# ML estimates for real and hypothetical materials (not calculations)

Q: What does ML-DFT (r2SCAN) give for Cd$_3$Al$_2$SeS$_5$ (space group #146)?
A: The highest thickness coupling coefficient k_t² is 1.6 %.

Task: estimate the ML-DFT (r2SCAN) result for S$_6$C$_3$N$_2$ (space group #12).
Answer: single-crystal elastic constant C33 32 GPa